Estimated by a model fitted to DFT

Pt3Te4(0001) on a BeSe(110) substrate / ML-estimated r2SCAN+rVV10 (remark: this method failed a lab check: work of separation) / interface separation energy 0.25 J m⁻²
Pc Ag2ZnSiS4(010) on Cmc21 K2Se3(110) / ML-estimated r2SCAN+rVV10 / interface separation energy 0.58 J m⁻²
Li(110)/BiOCl(001) interface / ML-estimated r2SCAN+rVV10 (remark: this method failed a lab check: a work of adhesion's change between two substrates) / work of interfacial separation per unit area 0.92 J m⁻²
HfTe2(0001) on a triclinic HfZrO4(101) [baddeleyite (-101)] substrate / ML-estimated r2SCAN+rVV10 (remark: this method failed a lab check: work of separation) / interface separation energy 0.43 J m⁻²